Surrogate-model predictions

* zinc-blende SiGe (F-43m), complex of a Ba atom occupying a Ge site and Cd on the Si site, an ordered alloy: estimated HSE06 defect-pair binding energy for Ba_Ge(0) + Cd_Si(-1) → Ba_Ge–Cd_Si(-1) 1.26 eV